Hf3O4F4 (P-4m2, No. 115) | ML-DD-RSH-CAM with spin-orbit coupling | estimated bandgap energy: 8.36 eV
TiN(001) on a Ni2Si(101) substrate | ML-r2SCAN+rVV10 (remark: this method failed a lab check) | W_sep: 2.22 J m-2
NaNb0.5Ta0.5O3–SrTiO3 heterointerface, pseudomorphic on SrTiO3(001) | an ML model of a dielectric-dependent hybrid + SOC (remark: this method failed a lab check) | valence band offset ΔEv (positive if lower in SrTiO3): -0.45 eV
Nb3LaO9 (C2/m, No. 12), Nb on the La site, under the most favorable growth conditions for the defect | ML-r2SCAN with HSE06 band edges (remark: further charges may be stable) | defect formation energy with EF halfway between the VBM and CBM: -0.77 eV